| formula | symmetry | method | mean sound velocity v_m [km/s] |
|---|---|---|---|
| La4Sb2CSe | P2/m | ML-r2SCAN+rVV10 | 2.66 |